Rough figures, taken from calculations and perturbed at random

Task: estimate the approximate HSE06 result for a complex of Al replacing a Hf atom and a Si atom occupying a Hf site in monoclinic HfO2.
Answer: stabilization energy of the pair in Al_Hf(-1) + Si_Hf(0) → Al_Hf–Si_Hf(-1) 0.83 eV

Q: What does approximate HSE06 give for the nearest-neighbour pair of interstitial N and Cl on the C sublattice in 4H-SiC (remark: N_i can rearrange into a lower defect)?
A: The binding energy (positive if they attract) (between neutral defects) is 3.45 eV.

Task: estimate the approximate r2SCAN result for the O_S-V_S pair in charge state 0 in MoS2 [P63/mmc] (bulk 2H) (remark: At the highest saddle the closed shell isn't the lowest electronic state; If the spin changes on the way, to 2 unpaired electrons, the barrier in r2SCAN could be as low as 2.74 eV; If the spin changes on the way, to 2 unpaired electrons, the barrier in HSE06 could be as low as 2.54 eV).
Answer: activation energy for migration (within the (0 0 1) plane) 2.9 eV

Task: estimate the approximate HSE06 result for a nearest-neighbor pair of a vacant Se site and Li replacing a Zn atom in zinc-blende ZnSe [F-43m].
Answer: binding energy with pair and constituents neutral 1.74 eV

Q: What does approximate r2SCAN give for interstitial Cl [+1] in MgO [Fm-3m] (rock-salt)?
A: The migration barrier (in all three dimensions) is 2.18 eV.

Q: What does approximate HSE06 give for a complex of Al on the B site and substitutional Be on the B sublattice in bulk hexagonal BN?
A: The binding energy with pair and constituents neutral is 0.53 eV.

Task: estimate the approximate r2SCAN result for Ni_int carrying total charge 0 in YOF [R-3m] (rhombohedral).
Answer: energy barrier for diffusion (excluding formation) (within the (0 0 1) plane) 0.53 eV

Task: estimate the approximate HSE06 result for N substituting for O paired with Sr on the La site in hexagonal La2O3 [P-3m1] (remark: the host may rearrange around N_O–Sr_La(+2); the host may rearrange around N_O–Sr_La(+1)).
Answer: E_C − ε(+2/+1) 3.37 eV